Estimates, from a fitted model

Columns: ML-estimated bandgap [eV]; ML-estimated Debye temperature [K]
Mg3PdO2.4S5.6B2, 2.36, 330
Al7Te9.97S0.03, 1.99, 196
LaBaRbO3 [Cmcm], 4.67, 268
Sr0.02Sn0.98O2, 3.86, 542
Li3Ga3S20Si7, 3.74, 316
InCsSe3 [P21/c], 2.00, 137
Ag2TlAlS4, 2.08, 211
Lu0.2Dy0.8VO4, 3.65, 413
Bi0.46Y1.54S3, 1.64, 284
FePSe0.2S0.8, 0.19, 678
Rb0.95Tl0.05F, 8.39, 216
Ga5GePb4Se0.2S11.8, 2.30, 217
K0.2Cs0.8Sb2S4, 2.01, 176
BiNa4I4Cl3, 2.40, 149
Ga0.95In0.05Te [C2/m], 1.56, 175
Zn0.989Ag0.011S, 3.63, 337
Ca0.1Mg0.9F2, 11.77, 577
Y4Ti(SO)4, 0.98, 384
Pd2Sn2ZnNa6Se10, 1.58, 192
Na6Ge3As4, 1.08, 256
K2P2Sc2Se11Sr2, 1.90, 195
CoBrO2 [C2/m], 2.71, 285
Sc0.98Sb0.02H6N2Cl3, 4.58, 285
ZnAlSeP, 2.76, 357
GaMg2RbTe4, 1.93, 164
Zn0.99Ni0.01S, 3.64, 339
LaS1.99Se0.01, 2.21, 314
EuAgO9S2, 2.02, 300
YOBr0.7I0.3, 4.99, 240
K2AgPS4, 2.79, 209
MnSrNa3N3, 0.92, 382
Tm3Al5Cu3Ir6S24, 1.40, 315